Surrogate-model predictions

Si(111) (Fd-3m)/Ca₃AsN(100) (Pnma) interface | surrogate r2SCAN+rVV10 | work of separation per unit area 1.35 J/m2
Co₂MnSi(211) (Fm-3m)/Pd₂Ge(11-21) (P-62m) interface | surrogate r2SCAN+rVV10 | work of separation per unit area 3.25 J/m2
CoSi₂(111) (Fm-3m)/Nb₃S₄(11-20) (P6₃/m) interface | surrogate r2SCAN+rVV10 | work of separation per unit area 1.14 J/m2
Cu₃Au(111)/MoN(0001) (δ-MoN type) stack | surrogate r2SCAN+rVV10 (remark: this method has passed no lab check, and failed one on pairs that react) | interface separation energy 2.25 J/m2
PdTe(0001) (P6₃/mmc)/CuAl(001) (C2/m) interface | surrogate r2SCAN+rVV10 | work of separation per unit area 2.89 J/m2
MnPd(110) (P4/mmm)/AgGaS₂(110) (I-42d) interface | surrogate r2SCAN+rVV10 (remark: this method failed a lab check: work of separation) | work of separation per unit area 1.5 J/m2
CaMg₂As₂(10-11) (P-3m1)/Sr₂Sn(001) (Pnma) interface | surrogate r2SCAN+rVV10 | work of separation per unit area 0.75 J/m2
P63/mmc Lu(10-10) on Fm-3m Yb(100) | surrogate r2SCAN+rVV10 | work of separation per unit area 1.82 J/m2
HfC(100) (Fm-3m)/Ag₂SiO₃(001) (P2₁2₁2₁) interface | surrogate r2SCAN+rVV10 (remark: this method failed a lab check: work of separation) | work of separation per unit area 1.77 J/m2
Cu₃Au(111)/Sn-terminated Ti₂SnC(0001) (211 MAX type) stack | surrogate r2SCAN+rVV10 (remark: this method has passed no lab check, and failed one on pairs that react) | interface separation energy 2.38 J/m2
Re(0001) (P6₃/mmc)/Ti₅Si₃(10-10) (P6₃/mcm) interface | surrogate r2SCAN+rVV10 | work of separation per unit area 5.22 J/m2
Pt(111)/Cu₂O(111) (cuprite type) stack | surrogate r2SCAN+rVV10 (remark: this method failed a lab check: a work of adhesion's change between two substrates) | interface separation energy 2.32 J/m2